Surrogate-model predictions

When Au migration by the interstitial mechanism in CaF2 (Fm-3m) (fluorite-type, charge -1) is calculated with estimated HSE06, the migration barrier is 1.02 eV.
We ran estimated HSE06 on S migration by the interstitial mechanism in ZnSe (F-43m) (zinc-blende, charge -2) and found that its migration barrier is 1.29 eV.
We ran ML-estimated r2SCAN on migration of the Fe interstitial in α-quartz germania (q = 0) and found that its migration barrier is 0.34 eV.
We ran estimated r2SCAN on vacancy-mediated S diffusion on the C sublattice in 3C-silicon carbide (q = -2) and found that its migration barrier is 4.19 eV.
When Pd migration by the interstitial mechanism in Ga2O3 (C2/m) (β-phase, charge +3) is calculated with ML-predicted r2SCAN, the migration barrier is 0.98 eV.
We ran ML-predicted HSE06 on W migration by the interstitial mechanism in Si (Fd-3m) (diamond-cubic, charge -1) and found that its migration barrier is 1.6 eV.
We ran ML-HSE06 on migration of the Si interstitial in wurtzite aluminum nitride (q = +2) and found that its migration barrier is 1.23 eV.
We ran ML-predicted HSE06 on migration of the Be interstitial in zincblende gallium phosphide (q = +2) and found that its migration barrier is 0.8 eV.
When Zr migration by the vacancy mechanism in BAs (F-43m) (zinc-blende, on B's site, paired with a vacancy of B, charge -2) is calculated with ML-HSE06, the migration barrier is 4.02 eV.
We ran ML-predicted r2SCAN on vacancy-mediated Be diffusion on the Ir sublattice in fcc iridium and found that its migration barrier is 1.8 eV.
We ran ML-estimated r2SCAN on migration of the Au interstitial in rhombohedral LAO (q = +1) and found that its migration barrier is 1.12 eV.